Neural-network predictions for real and hypothetical materials.

According to ML-r2SCAN, a (0001) slab of Hg<sub>2</sub>In<sub>2</sub>S [R-3m, rhombohedral] has a work function φ of 4.21 eV.
According to ML-r2SCAN+D4, a (0001) slab of HfBr [R-3m, rhombohedral] has a work function φ of 3.54 eV.